Predictions of a model fitted to DFT for materials that may not exist (not first-principles results).

yttrium molybdenum carbide (Y<sub>3</sub>MoC<sub>3</sub>) in #73 was studied in ML-DFT-HSE06, where its estimated bandgap equals 0.00 eV.
Within ML-DFT-HSE06, ZrReBr<sub>2</sub>Cl<sub>4</sub> in #2 is found to have an estimated bandgap of 2.40 eV.
Ca<sub>3</sub>BiSn<sub>12</sub>O<sub>15</sub>P in #143 was studied in ML-DFT-HSE06, where its estimated bandgap equals 1.96 eV.
lanthanum beryllium scandium sulfide (La<sub>3</sub>BeScS<sub>7</sub>) in #173 was studied in ML-DFT-HSE06, where its estimated bandgap equals 2.65 eV.
C<sub>8</sub>H<sub>19</sub>NO<sub>8</sub> in #2 was studied in ML-DFT-HSE06, where its estimated bandgap equals 6.49 eV.
Within ML-DFT-HSE06, rubidium gold bromide (Rb<sub>3</sub>Au<sub>2</sub>Br) in #139 is found to have an estimated bandgap of 2.72 eV.
barium ruthenium tin silicide (BaRu<sub>2</sub>SnSi) in #107 was studied in ML-DFT-HSE06, where its estimated bandgap equals 0.00 eV.
Within ML-DFT-HSE06, strontium nickel platinum oxide (SrNiPt<sub>3</sub>O<sub>8</sub>) in #166 is found to have an estimated bandgap of 3.37 eV.
palladium selenide (PdSe) in #194 was studied in ML-DFT-HSE06, where its estimated bandgap equals 0.00 eV.
Within ML-DFT-HSE06, GeZr<sub>2</sub>Te<sub>6</sub> in #43 is found to have an estimated bandgap of 0.27 eV.
Within ML-DFT-HSE06, yttrium copper nickel oxide (YCu<sub>3</sub>Ni<sub>4</sub>O<sub>12</sub>) in #204 is found to have an estimated bandgap of 0.00 eV.
Sr<sub>5</sub>As<sub>2</sub>S<sub>2</sub> in #166 was studied in ML-DD-RSH-CAM with spin-orbit coupling, where its estimated bandgap equals 1.96 eV.
K2CaCd2S4 in C2/m was studied in ML-DFT-HSE06, where its estimated bandgap equals 2.89 eV.
Ag<sub>3</sub>Cr(IO<sub>3</sub>)(PO<sub>4</sub>) in #11 was studied in ML-DFT-HSE06, where its estimated bandgap equals 2.67 eV.
Within ML-DFT-HSE06, Al<sub>2</sub>VO<sub>4</sub>(AsO<sub>4</sub>) in #38 is found to have an estimated bandgap of 4.83 eV.
Within ML-G0W0 with spin-orbit coupling, K<sub>6</sub>Na<sub>4</sub>AgSb<sub>3</sub>Se<sub>13</sub> in #129 is found to have an estimated bandgap of 2.51 eV.
TiN2O2F6 in P-3m1 was studied in ML-DFT-HSE06, where its estimated bandgap equals 4.53 eV.
magnesium cadmium zinc selenide (MgCdZn<sub>2</sub>Se<sub>4</sub>) in #121 was studied in ML-G0W0 with spin-orbit coupling, where its estimated bandgap equals 2.76 eV.
Within ML-DFT-HSE06, potassium calcium chloride (KCa<sub>2</sub>Cl<sub>5</sub>) in #63 is found to have an estimated bandgap of 6.59 eV.
Within ML-DFT-HSE06, cesium indium telluride (CsInTe<sub>2</sub>) in #122 is found to have an estimated bandgap of 2.11 eV.
Within ML-DFT-HSE06, MgZrO2(OH)2 in P21/c is found to have an estimated bandgap of 6.09 eV.
Within ML-DFT-HSE06, lanthanum scandium phosphide (La<sub>5</sub>ScP<sub>6</sub>) in #12 is found to have an estimated bandgap of 0.00 eV.
barium beryllium tantalum oxide (Ba<sub>5</sub>BeTa<sub>24</sub>O<sub>66</sub>) in #5 was studied in ML-DFT-HSE06, where its estimated bandgap equals 4.57 eV.
MgH<sub>10</sub>C<sub>8</sub>O<sub>2</sub>F in #164 was studied in ML-DFT-HSE06, where its estimated bandgap equals 4.31 eV.
Ca3I2N2Yb in P3m1, No. 156 was studied in ML-DFT-HSE06, where its estimated bandgap equals 1.66 eV.
Within ML-DFT-HSE06, Ca2Bi6Pb3S13O in Pmn21 is found to have an estimated bandgap of 1.35 eV.
Within ML-DFT-HSE06, NaLiFe2Hg2F12 in P1 is found to have an estimated bandgap of 4.25 eV.
Within ML-DFT-HSE06, Li<sub>2</sub>CdAs<sub>4</sub>O<sub>12</sub> in #148 is found to have an estimated bandgap of 4.75 eV.
LiNi<sub>2</sub>BrCl<sub>4</sub> in #140 was studied in ML-DFT-HSE06, where its estimated bandgap equals 3.61 eV.
Within ML-DFT-HSE06, Cs<sub>4</sub>TaGe<sub>3</sub>As<sub>3</sub>S<sub>15</sub> in #4 is found to have an estimated bandgap of 2.69 eV.
holmium chromium oxide (Ho<sub>2</sub>CrO<sub>5</sub>) in #15 was studied in ML-GW (G0W0 from r²SCAN) (remark: 4f levels left out), where its estimated bandgap equals 2.58 eV.
Within ML-DFT-HSE06, the Rb-K-Ag-Bi compound RbKAgBi in #38 is found to have an estimated bandgap of 1.33 eV.